| Formula | Symmetry | Case | Method | Result |
|---|---|---|---|---|
| Pa₂RaS₅ | I4/mcm | - | ML-r²SCAN+rVV10 | enthalpy of formation -2.1 eV per atom |
| Mg4BeO5 | R3m | - | ML-GW (G0W0@r²SCAN) | predicted band gap 6.4 eV |
| Ba3Ti2VO8 | P-3m1 | - | ML-r²SCAN+U | mh* 8 m0 |
| Ag₆InScAt₆I₆ | C2/m | neutral At-site vacancy, At-rich | ML-r²SCAN+rVV10 | formation enthalpy 1.7 eV |
| Mg4RhPtSn2 | P-6m2 | - | ML-DFT (r2SCAN) | bulk modulus 90 GPa |
| Pt₆SnPNi | I4mm | - | ML-DFT (r2SCAN) | plasma energy 3.4 eV |
| ordered Sr₀.₇Ba₀.₃ | P6₃mc | - | ML-DFT (r2SCAN) | ρ(300 K) 81 μΩ·cm |
| β-Sr₂GeN₂ | - | (120) face | ML-DFT (r2SCAN) | surface energy 0.7 J m-2 |